Estimates for ideal, clean interfaces

Calculations on R-3m TlSbTe2(10-14) on I4/mmm Rb2CaH4(001) with surrogate r2SCAN+rVV10 yield a W_sep of 0.33 J/m2.